Learned estimates of DFT results for real and hypothetical materials (not first-principles results):

When Hf3Sn2 [P4/mbm] is calculated with ML-PBEsol+SOC, the ρ(300 K) is 58 uOhm cm.
When a stack of two LuOCl monolayers is calculated with ML-r²SCAN+rVV10 (remark: this method failed a lab check), the separation energy per unit area is 0.295 J/m^2.